Machine-learning estimates, not calculations

{"compound": "SiC", "space_group": "F-43m", "system": "Hf migration by the interstitial mechanism, 3C, charge +1", "method": "ML-estimated r2SCAN meta-GGA", "migration barrier [eV]": 1.85}